# Approximate values from a learned model for materials that may not exist (not simulated directly)

Q: What does ML-DFT-r2SCAN give for a neutral vacancy on the N sublattice in Fe7PtN2 [Fm-3m, No. 225] (μ_N at the N-rich limit)?
A: The defect formation energy is 0.86 eV.

Q: What does ML-DFT-r2SCAN give for a neutral vacancy on the N sublattice in Hf2ZnN [P63/mmc, No. 194] (μ_N at the N-rich limit)?
A: The defect formation energy is 4.58 eV.

Q: What does ML-DFT-r2SCAN give for a neutral vacancy on the Al sublattice in Sc7Al8Ni4Au [I4/m, No. 87] (μ_Al at the Al-rich limit)?
A: The defect formation energy is 2.18 eV.

Task: estimate the ML-DFT-r2SCAN result for a neutral vacancy on the C sublattice in Nb3GaC2 [P63/mmc, No. 194] (μ_C at the C-rich limit).
Answer: defect formation energy 1.28 eV

Task: estimate the ML-DFT-r2SCAN result for a neutral vacancy on the S sublattice in KCuHfS3 [Cmcm, No. 63] (μ_S at the S-rich limit).
Answer: defect formation energy 3.31 eV

Task: estimate the ML-r2SCAN+rVV10 result for a neutral vacancy on the Mg sublattice in Rb2Mg2Te3 [C2/c, No. 15] (μ_Mg at the Mg-rich limit).
Answer: defect formation energy 3.70 eV

Q: What does ML-DFT-r2SCAN give for a neutral F vacancy in F3Cu3O [Fd-3m] (F-rich)?
A: The defect formation energy is 3.46 eV.

Task: estimate the ML-DFT-r2SCAN result for a neutral vacancy on the Hf sublattice in Hf3SiO8 [P-1, No. 2] (μ_Hf at the Hf-rich limit).
Answer: defect formation energy 15.83 eV